At the ML model of a dielectric-dependent hybrid+SOC level, a β-In₀.₂₅Ga₁.₇₅O₃/β-Al₁.₂₅In₀.₂₅Ga₀.₅O₃ heterostructure, strained to β-Ga₂O₃ (2̄01) (remark: this method failed a lab check) shows a conduction-band offset (second layer minus the first layer) of 0.80 eV.
According to ML-DFT (r2SCAN), Ag₂GaBiO₄ [Cm] has a Tr(κL)/3 of the isotopically pure material at 300 K (BTE, r2SCAN functional) of 2.13 W/mK.
According to ML-hybrid DFT (HSE06), the (001) surface of LaPO4 [I41/a] (from the bulk band edges) has an ionization energy of 8.32 eV.
At the ML-DFT (r2SCAN) level, the NaGdMo₂O₈(100) surface [I4̄] shows an ionization energy of 7.68 eV.
At the ML-r2SCAN+U and HSE06 level, CsMo₂(PO₄)₃ [P1̄] shows an ε_inf of 3.16.
At the ML-r2SCAN with HSE06 band edges level, a film of ErPt₃ on ZnO(0001̄) (remark: this method failed a lab check; 4f levels left out) shows an electron barrier height of 0.07 eV.
At the ML-DFT (r2SCAN) level, ScRuRh₂Ga₄ [R3̄m] shows a ħω_p of 3.89 eV.
According to ML-DFT (r2SCAN), ScNbO4 [P-1] has a predicted energy band gap of 3.86 eV.
At the ML-HSE06+SOC level, an In₀.₈₇₅Ga₀.₁₂₅As/Hg₀.₁₂₅Cd₀.₃₁₂₅Mg₀.₅₆₂₅Se heterostructure, strained to AlAs₀.₅₅Sb₀.₄₅ (001) (remark: this method failed a lab check) shows a conduction-band offset (second layer minus the first layer) of 0.54 eV.
At the ML-r2SCAN+rVV10 with HSE06 band edges level, cubic RbBr(100)/trigonal SiO₂(101̄0) shows a valence-band offset (film minus the substrate) of 1.89 eV.
According to ML-DFT (r2SCAN), Rh₂ZnSn₃ [Fmm2] has an E_f of -0.36 eV per atom.
According to ML-r2SCAN with HSE06's shift, amorphous 53La₂O₃-35Nb₂O₅-12Al₂O₃ (mol%) (remark: a learned potential made the glass; this method failed a lab check) has a predicted Tauc-plot optical bandgap of 4.73 eV.
At the ML-DFT (r2SCAN) level, amorphous Ge₂₅Si₃₁Te₄₄ (remark: a learned potential made the glass) shows a static relative permittivity of 17.0.
According to ML-DFT (r2SCAN), Ba₅Ta₃O₁₅Cl [P6₃cm] has a bulk modulus B0 of 71 GPa.
At the ML model of a dielectric-dependent hybrid+SOC level, a BiSc₀.₇₅In₀.₂₅O₃/PbSn₀.₂₅Ti₀.₇₅O₃ heterostructure, strained to PrScO₃ (001) (remark: this method failed a lab check) shows a valence-band offset (first layer minus the second layer) of -0.11 eV.
At the ML-DFT (r2SCAN) level, the Sr₂H₂Se(110) surface [Ibam] shows an ionization energy of 4.70 eV.
According to ML-HSE06+SOC, a Cd₀.₈₇₅Mg₀.₁₂₅Te/AlSb heterostructure, strained to In₀.₃₇₅Al₀.₆₂₅Sb (001) (remark: this method failed a lab check) has a valence-band offset (first layer minus the second layer) of -0.44 eV.
According to ML-DFT (r2SCAN), Ag₂AlBSe₄ [I4̄] has a low-frequency dielectric constant of 9.3.
According to ML-DFT (r2SCAN), Y₂MoN₄ [Pnma] has a predicted energy band gap of 2.32 eV.
At the ML-DFT (r2SCAN) level, K₂SrHgSbAs [Pmc2₁] shows a G-modulus of 15.3 GPa.
According to ML-DFT (r2SCAN), a film of Hf₃Si₂ on ZnO(0001) has an interfacial energy of -3.36 J/m2.
According to ML-r2SCAN+rVV10, InFe₂CuB₄Se₁₀ [I4̄2m] has a predicted energy band gap of 0.66 eV.
At the ML-DFT (r2SCAN) level, a dilute Mn solute in Ir [Fm-3m] shows an enthalpy of solution from the pure element of -0.92 eV.
At the ML-r2SCAN+rVV10 level, amorphous In₁₆Ge₇Se₄₇Te₃₀ (remark: a learned potential made the glass) shows a Young's modulus of 22.1 GPa.